Estimated by a model fitted to DFT

4H-SiC (P6_3mc), iron-phosphorus pair (Fe_C–P_C) / ML-predicted DFT-HSE06 / Eb (positive = bound) for EF at the CBM: 0.76 eV